In place of calculations or measurements, all entries below give a machine-learned model's estimate of what the named method would yield. Some random noise has been added.

The ML-estimated DFT-r2SCAN result for the interfacial segregation energy (energy at the preferred interface site, taking the semiconductor interior as zero) of an interface between a-La$_{0.8}$Si$_{0.2}$O$_{1.6}$ and Si(100) containing a single chromium interstitial (remark: an idealized interface; a learned potential made the glass) is -0.9 eV.
For Sc on Si's site next to interstitial Na in ZrSiO4 (I41/amd), the E_bind (neutral pair from neutral constituents, isolated defects minus complex) at the ML-estimated DFT-HSE06 level of theory is about 5.4 eV.
The ML-estimated DFT-HSE06 complex binding energy (neutral defects, positive means attraction) for Ru on Ge's site next to interstitial Ni in diamond-cubic Ge (Fd-3m) is about 1.2 eV.
We consider the Au–Au complex (Auᵢ–Au_Zn) in zinc-blende ZnS, for which the ML-estimated DFT-HSE06 binding energy (positive if they attract) (between neutral defects) is 2.3 eV.
Based on ML-estimated DFT-HSE06, the association energy (neutral pair from neutral constituents, positive means attraction) for Sc on B's site next to vanadium on B's site in h-BN (P63/mmc) is estimated at 1.3 eV.
For the vacancy-centred Bi3AlV cluster in Ge, ML-estimated DFT-HSE06 gives the total binding energy (energy released on assembling the neutral cluster from isolated neutral defects) as 5.55 eV.
Here the relaxed interfacial work of separation for the interface between Sn(100) and B-terminated HfB$_2$(0001) (aluminium diboride type) containing a sheet density of 4.9e14 fluorine atoms per cm² (remark: not checked against measurements) is given by ML-estimated DFT-r2SCAN as 0.9 J m⁻².
For the interface segregation energy (referenced to the dopant inside the semiconductor, negative if the best interface site attracts it) of the phosphorus-on-Si substitution located at the SiGe(100)/Y$_2$Au boundary (remark: an idealized interface), ML-estimated DFT-r2SCAN yields -1.6 eV.
According to ML-estimated DFT-HSE06, the capture energy (drop in energy on adding one neutral interstitial to the neutral cluster) for the defect in silicon-I made by adding the tantalum interstitial to a vacancy decorated with three Te on adjacent substitutional sites equals 1.3 eV.
For the Ru(0001)/CaF$_2$(111) (fluorite type) junction incorporating 10.1 atoms/nm² of sulfur (remark: not checked against measurements), ML-estimated DFT-r2SCAN gives the relaxed interfacial work of separation as 0.07 J m⁻².
Within the ML-estimated DFT-HSE06 approximation, the E_bind for neutral defects (positive if bound) for a pair made of interstitial Ti and a F-for-As substitution (Tiᵢ–F_As) in zincblende gallium monoarsenide (F4̄3m) takes the value about 1.9 eV.
If you need the binding energy (positive if they attract) (between neutral defects) for Bi on Si's site next to P on Ge's site in zinc-blende SiGe (F-43m, an ordered alloy), ML-estimated DFT-HSE06 gives 0.9 eV.
The predicted defect binding energy (pair and separate parts all uncharged, positive means bound) for the nearest-neighbour configuration of the V_Se defect and substitutional nickel on the W site in single-layer WSe$_2$, using ML-estimated DFT-HSE06, is about 1.6 eV.
Here the segregation energy per atom (most stable interface position minus a position inside the semiconductor) for cobalt at an interstitial site at the interface of Ge(111) with an overlayer of ZrSi$_2$ (remark: an idealized interface) is given by ML-estimated DFT-r2SCAN as -1.6 eV.
For a system consisting of Ir(001) on ZrSiO$_4$(100) (zircon type) with 2.5e14 atoms/cm² of oxygen between them (remark: this method failed a lab check: a work of adhesion's change between two substrates), the ML-estimated r²SCAN+rVV10 impurity-modified work of separation is 1.4 J m⁻².
